Estimated by a model fitted to DFT

Ag₂BaGeS₄(100) with a Nb₃S₄(112̄0) overlayer by ML-r2SCAN+rVV10 (remark: this method failed a lab check: work of separation) -> ideal work of separation (W_sep) 0.6 J/m^2
YCo₅(112̄1) with a TaSi₂(0001) overlayer by ML-r2SCAN+rVV10 -> ideal work of separation (W_sep) 4.4 J/m^2